Output of a DFT surrogate (not calculations)

ML-r2SCAN run on Ni2Co (space group P6_422, hexagonal), paired Ni-on-Co and Co-on-Ni antisites, charge: 0 finished: energy to exchange two nearby atoms = 0.08 eV
ML-r²SCAN+U run on Co4ZnO8 (space group P3m1, trigonal), paired Zn-on-Co and Co-on-Zn antisites, charge: 0 finished: energy to exchange two nearby atoms = 0.29 eV
ML-r2SCAN run on La3Nb2Co15Bi4P6 (space group P-31m), Co and P on each other's sites, charge: 0 finished: energy to exchange two nearby atoms = 2.34 eV
ML-r2SCAN run on CsPO3 (cesium metaphosphate) (space group Pbcm, orthorhombic), paired P-on-Cs and Cs-on-P antisites, charge: 0 finished: energy to exchange two nearby atoms = 6.35 eV